ML-DFT-HSE06 gives amorphous Se45Y34Al16Ti5 oxynitride with 16% N (remark: a learned potential made the glass) an estimated band gap Eg including band-tail states of 3.8 eV.
ML-DFT-r2SCAN gives amorphous Mg0.49Al0.32Si0.1Ta0.09O1.4 (remark: a learned potential made the glass) an estimated band gap Eg including band-tail states of 4.0 eV.
ML-r2SCAN+D3 gives amorphous Si0.27Sb0.18Se0.33S0.22 (remark: a learned potential made the glass) an estimated electronic band gap ignoring tail states of 1.9 eV.
ML-DFT-r2SCAN gives amorphous Sr55Si38Ta7 oxide (remark: a learned potential made the glass) an estimated band gap Eg including band-tail states of 4.1 eV.
ML-DFT-r2SCAN gives amorphous Al0.82Si0.11Mg0.07O1.52 (remark: a learned potential made the glass) an estimated band gap Eg including band-tail states of 4.1 eV.
ML-DFT-HSE06 gives amorphous Sb96Ti4 oxynitride with 16% N (remark: a learned potential made the glass) an estimated band gap Eg including band-tail states of 2.9 eV.
ML-r2SCAN+D3 gives Ga0.61Ge0.39 glass (remark: a learned potential made the glass) an estimated electronic band gap ignoring tail states of 1.6 eV.
ML-DFT-r2SCAN gives amorphous Si61Ta39 oxynitride with 36% N (remark: a learned potential made the glass) an estimated band gap Eg including band-tail states of 2.4 eV.
ML-DFT-r2SCAN predicts that amorphous Sr0.62Si0.26Al0.12O1.32 (remark: a learned potential made the glass) has an estimated band gap Eg including band-tail states of 3.8 eV.
ML-DFT-r2SCAN gives amorphous silicon scandium aluminum oxynitride (Sc/(Si+Sc+Al) = 0.4, Al/(Si+Sc+Al) = 0.13, N/(N+O) = 0.17) (remark: a learned potential made the glass) an estimated band gap Eg including band-tail states of 3.4 eV.
ML-r2SCAN+D3 gives amorphous Ga0.09Si0.2S0.71 (remark: a learned potential made the glass) an estimated electronic band gap ignoring tail states of 2.5 eV.
ML-DFT-HSE06 gives amorphous As0.62Sb0.1Te0.24Se0.04 (remark: a learned potential made the glass) an estimated electronic band gap ignoring tail states of 1.4 eV.
ML-DFT-HSE06 gives amorphous Al0.47Si0.32Ta0.21O1.87 (remark: a learned potential made the glass) an estimated band gap Eg including band-tail states of 5.0 eV.
ML-DFT-r2SCAN gives amorphous Si0.42Y0.35Al0.23O1.71 (remark: a learned potential made the glass) an estimated band gap Eg including band-tail states of 4.6 eV.
ML-DFT-HSE06 gives amorphous Ga0.07Ge0.32As0.05S0.56 (remark: a learned potential made the glass) an estimated electronic band gap ignoring tail states of 2.5 eV.
ML-DFT-r2SCAN gives amorphous silicon magnesium oxynitride (Mg/(Si+Mg) = 0.49, N/(N+O) = 0.09) (remark: a learned potential made the glass) an estimated band gap Eg including band-tail states of 3.7 eV.
ML-r2SCAN+D3 gives amorphous Ge30Si12Se58 (remark: a learned potential made the glass) an estimated electronic band gap ignoring tail states of 1.8 eV.
ML-DFT-r2SCAN gives amorphous germanium lanthanum oxynitride (La/(Ge+La) = 0.15, N/(N+O) = 0.27) (remark: a learned potential made the glass) an estimated band gap Eg including band-tail states of 2.8 eV.
ML-DFT-r2SCAN predicts that amorphous phosphorus yttrium scandium oxynitride (Y/(P+Y+Sc) = 0.28, Sc/(P+Y+Sc) = 0.2, N/(N+O) = 0.15) (remark: a learned potential made the glass) has an estimated band gap Eg including band-tail states of 3.8 eV.
ML-DFT-r2SCAN gives amorphous strontium silicon yttrium oxynitride (Si/(Sr+Si+Y) = 0.31, Y/(Sr+Si+Y) = 0.27, N/(N+O) = 0.21) (remark: a learned potential made the glass) an estimated band gap Eg including band-tail states of 2.9 eV.
ML-r2SCAN+D3 gives amorphous Si0.06As0.12Se0.82 (remark: a learned potential made the glass) an estimated electronic band gap ignoring tail states of 1.7 eV.
ML-DFT-HSE06 gives amorphous Se87Y10Ge3 oxynitride with 23% N (remark: a learned potential made the glass) an estimated band gap Eg including band-tail states of 3.4 eV.
ML-DFT-r2SCAN predicts that amorphous Al0.64Si0.3La0.06O1.65 (remark: a learned potential made the glass) has an estimated band gap Eg including band-tail states of 4.3 eV.
ML-DFT-r2SCAN predicts that amorphous La51Ta49 oxynitride with 40% N (remark: a learned potential made the glass) has an estimated band gap Eg including band-tail states of 2.9 eV.
ML-DFT-HSE06 gives amorphous Ir83Sc17 oxide (remark: a learned potential made the glass) an estimated band gap Eg including band-tail states of 3.5 eV.
ML-DFT-HSE06 gives amorphous Ti0.34Si0.33Y0.19La0.14O1.84 (remark: a learned potential made the glass) an estimated band gap Eg including band-tail states of 4.6 eV.
ML-DFT-r2SCAN gives amorphous aluminum silicon titanium oxynitride (Si/(Al+Si+Ti) = 0.32, Ti/(Al+Si+Ti) = 0.04, N/(N+O) = 0.23) (remark: a learned potential made the glass) an estimated band gap Eg including band-tail states of 2.6 eV.
ML-DFT-HSE06 predicts that amorphous silicon lanthanum oxynitride (La/(Si+La) = 0.08, N/(N+O) = 0.14) (remark: a learned potential made the glass) has an estimated band gap Eg including band-tail states of 4.8 eV.
ML-r2SCAN+D3 gives amorphous Ga0.31Ge0.12S0.57 (remark: a learned potential made the glass) an estimated electronic band gap ignoring tail states of 2.3 eV.
ML-DFT-HSE06 predicts that amorphous silicon aluminum oxynitride (Al/(Si+Al) = 0.04, N/(N+O) = 0.06) (remark: a learned potential made the glass) has an estimated band gap Eg including band-tail states of 5.5 eV.
ML-r2SCAN+D3 predicts that amorphous As0.58Sb0.04S0.38 (remark: a learned potential made the glass) has an estimated electronic band gap ignoring tail states of 1.6 eV.
ML-DFT-r2SCAN gives amorphous silicon magnesium oxynitride (Mg/(Si+Mg) = 0.42, N/(N+O) = 0.3) (remark: a learned potential made the glass) an estimated band gap Eg including band-tail states of 3.3 eV.